ML estimates for possibly hypothetical materials:

ML-r2SCAN+rVV10 gives 1L-BiOI supported on Cd(0001) an energy per unit area to separate the interface into unrelaxed slabs of 0.34 J m-2.
ML-r2SCAN+rVV10 gives 1L-MoTe2 supported on Re(10-10) an energy per unit area to separate the interface into unrelaxed slabs of 1.61 J m-2.
ML-r2SCAN+rVV10 predicts that 1L-MoS2 supported on ZrSiS has an energy per unit area to separate the interface into unrelaxed slabs of 0.30 J m-2.
ML-r2SCAN+rVV10 predicts that 1L-WSi2N4 supported on TiC(100) has an energy per unit area to separate the interface into unrelaxed slabs of 0.40 J m-2.
ML-r2SCAN+rVV10 predicts that 1L-MoTe2 supported on Ag(100) has an energy per unit area to separate the interface into unrelaxed slabs of 0.79 J m-2.
ML-r2SCAN+rVV10 gives 1L-WSSe (Se side down) supported on Ag(111) an energy per unit area to separate the interface into unrelaxed slabs of 0.61 J m-2.
ML-r2SCAN+rVV10 predicts that monolayer SnO on Pt(110) has an energy per unit area to separate the interface into unrelaxed slabs of 2.98 J m-2.
ML-r2SCAN+rVV10 predicts that 1L-GaTe supported on Pd(111) has an energy per unit area to separate the interface into unrelaxed slabs of 1.44 J m-2.